formula; theory; remark; electron barrier from the first layer into the second [eV]
Si0.90625Ge0.09375/Si0.28125Ge0.71875 on Si0.625Ge0.375(001); ML-HSE06+SOC; this method failed a lab check; 0.43
Al0.75Ga0.25As/GaAs on InP(001); ML-HSE06+SOC; this method failed a lab check; -0.45
In0.9375Al0.0625As0.875Sb0.125/In0.5625Al0.4375As on InAs(001); ML-HSE06+SOC; this method failed a lab check; 0.46
In0.4375Al0.375Ga0.1875P/Al0.25In0.75P heterojunction on AlAs(001); ML-HSE06+SOC; this method failed a lab check; 0.01
GaSb/Al0.4375In0.5625As heterojunction on InAs(110); ML-HSE06+SOC; this method failed a lab check; -0.59
Ga0.5In0.5As/AlSb0.4375As0.5625 heterojunction on GaSb(001); ML-HSE06+SOC; this method failed a lab check; 0.91
Hg0.375Cd0.625Se0.75Te0.25/Ga0.375Al0.625Sb heterojunction on GaSb(001); ML-HSE06+SOC; this method failed a lab check; 1.39
GaP0.75As0.25/Ge heterojunction on Al0.1875Ga0.8125As(001); ML-HSE06+SOC; this method failed a lab check; -0.10
Zn0.5Cd0.5Se/In0.8125Ga0.1875As0.125P0.875 on InP(001); ML-HSE06+SOC; this method failed a lab check; 0.01
AlSb0.9375As0.0625/InAs heterojunction on InP(001); ML-HSE06+SOC; this method failed a lab check; -1.07
Cd0.5625Zn0.4375Se/In0.3125Al0.125Ga0.5625As0.5Sb0.5 heterojunction on InP(001); ML-HSE06+SOC; this method failed a lab check; 0.29
Mg0.375Cd0.0625Zn0.5625O/Ga0.5Al0.5N heterojunction on AlN(0001); ML-HSE06+SOC; this method failed a lab check; 0.72